ML-r²SCAN gives IrRh4Ti5 in No. 47 a volume dependence of the magnetic moment, ∂ln m/∂ln V of 3.38.

ML-r2SCAN+U predicts that Mn7Er8O24 in No. 2 (remark: 4f moments left out) has a volume dependence of the magnetic moment, ∂ln m/∂ln V of 0.26.

ML-r²SCAN gives Pt4Sn3Cu3Ga in No. 99 a volume dependence of the magnetic moment, ∂ln m/∂ln V of 2.00.

ML-r²SCAN predicts that Ti2MnB2 in P4/mnc has a volume dependence of the magnetic moment, ∂ln m/∂ln V of 8.90.

ML-r²SCAN gives BeEu3O5 in No. 62 a volume dependence of the magnetic moment, ∂ln m/∂ln V of 0.08.

ML-r²SCAN predicts that Ca4Mn2SiNiSn2Pd2 in No. 139 has a volume dependence of the magnetic moment, ∂ln m/∂ln V of 0.36.

ML-r2SCAN+U gives YTaCr2O6 in R3 a volume dependence of the magnetic moment, ∂ln m/∂ln V of 0.29.